# Learned estimates of DFT results for known or invented materials (not calculations)

Ba4Al2Rh3Au2 (P21/m) / ML-r2SCAN / ratio of absorption cross-section to particle volume for a small sphere suspended in water at wavelengths of 700 to 1350 nm 6.7 μm²/μm³
PdGeSe3 (C2/m) / ML-r2SCAN+rVV10 / maximum phonon wavenumber 311 1/cm
Zn9Ge3Rh28 (C2/m) / ML-r2SCAN / Debye temperature TD 393 K
LaSi3O2 (P-3m1) / ML-HSE06 / predicted direct gap Eg^dir 1.3 eV
Hf3Pt3Se4 (R-3m) / ML-r2SCAN / elastic modulus (E) 54 GPa
Sr2Mg2Fe2SbAs3 (P-4m2) / ML-r2SCAN / CIELAB lightness L* 65
Na6TePt2O9 (C2/c) / ML-r2SCAN / total magnetic moment per atom 0.00 Bohr magnetons per atom
Zn3Ta2O8 (Cmce) / ML-r2SCAN / shear sound velocity 2.5 km/s
SrPbZn2O4 (P21/m) / ML-r2SCAN / average volume per atom 15 A^3/atom
CaEu7Mg7Sb12Au (C2/m) / ML-r2SCAN+rVV10 / elastic tensor component C13 26 GPa
Y3Sc3Ni4Pd2 (P4/mmm) / ML-r2SCAN / density of electronic states at εF 0.65 per eV per atom
Sr2Mg3GaSi4 (P-4m2) / ML-r2SCAN / avg. Im ε_inter for λ from 800 to 2500 nm 9